These calculated values have been blurred a little, so none is exact

At the approximate HSE06 level, the Li_Mg-Ti_Mg complex in MgO in Fm-3m shows a binding energy (positive if they attract) (Li_Mg(-1) + Ti_Mg(+1) → Li_Mg–Ti_Mg(0)) of 0.23 eV.